Estimates for ideal, clean interfaces

a rhombohedral Ti₅Al₂C₃(0001)/cubic DyH₂(111) stack was studied in estimated r²SCAN+rVV10, where its work of separation equals 2.35 J/m^2.
a tetragonal VNi₃(112)/tetragonal K₂PtCl₄(111) stack was studied in estimated r²SCAN+rVV10 (remark: this method failed a lab check: work of separation), where its work of separation equals 1.41 J/m^2.